Estimates, from a fitted model

Recall that the ML-estimated volume per atom of Ag7BaC3N3O3S3 is 17.8 Å³.
Under ambient conditions, CrH2NiO5 has an ML-estimated volume per atom of 10.49 Å³.
Near room temperature, the ML-estimated average atomic volume of Ca3Al3As5 is 24.0 Å³ per atom.
Caption: Sc3Ge7Pd4 unit cell. ML-estimated volume per atom: 16.4 Å³.
Under ambient conditions, AgGeS7Sb3 has an ML-estimated atomic volume of 23.6 Å³ per atom.
Yes — the room-temperature ML-estimated volume per atom of HfSiSn2 is 19.94 Å³.
Answer: the room-temperature ML-estimated atomic volume Ω of BiKNa6O6 is 14.8 Å³.